# Surrogate-model predictions for known or invented materials (not calculations)

| Crystal | Space group | Theory | Remark | Result |
|---|---|---|---|---|
| TbZn (111)/CaAl<sub>4</sub>O<sub>7</sub> (11-1) stack | - | ML-r²SCAN+rVV10 with HSE06 band edges | this method failed a lab check; 4f levels left out | barrier height Φ<sub>Bn</sub> 1.0 eV |
| MgAl<sub>10</sub>Ga<sub>4</sub>Sn<sub>4</sub>O<sub>26</sub> | C2 | ML-r2SCAN | - | formation energy per atom -2.6 eV/atom |